# Machine-learning estimates

Q: What does ML-DFT (r2SCAN) give for NbIn in contact with a-ZrO2, with 2 interfacial O atoms per nm² (remark: a learned potential made the glass)?
A: The work of adhesion Wad for rigid separation is 2.02 J m-2.

Q: What does ML-DFT (r2SCAN) give for Al3Ru on amorphous SiO2 (remark: a learned potential made the glass)?
A: The work of adhesion Wad for rigid separation is 0.79 J m-2.

Task: estimate the ML-DFT (r2SCAN) result for crystalline Mo3NbC4 in contact with a-HfSiO4, with 2 interfacial O atoms per nm² (remark: a learned potential made the glass).
Answer: work of adhesion Wad for rigid separation 1.63 J m-2

Task: estimate the ML-DFT (r2SCAN) result for crystalline Ta3Nb in contact with a-HfO2 (remark: a learned potential made the glass).
Answer: work of adhesion Wad for rigid separation 3.24 J m-2

Task: estimate the ML-DFT (r2SCAN) result for Ni3Nb in contact with a-ZrO2 (remark: a learned potential made the glass).
Answer: work of adhesion Wad for rigid separation 2.43 J m-2

Task: estimate the ML-DFT (r2SCAN) result for crystalline AuAl on amorphous HfSiO4 with 7 O/nm² between them (remark: a learned potential made the glass).
Answer: work of adhesion Wad for rigid separation 2.63 J m-2

Task: estimate the ML-DFT (r2SCAN) result for HfRu in contact with a-ZrO2, with 7 interfacial O atoms per nm² (remark: a learned potential made the glass).
Answer: work of adhesion Wad for rigid separation 3.90 J m-2

Task: estimate the ML-DFT (r2SCAN) result for crystalline Nb3HfC4 in contact with a-HfO2 (remark: a learned potential made the glass).
Answer: work of adhesion Wad for rigid separation 1.76 J m-2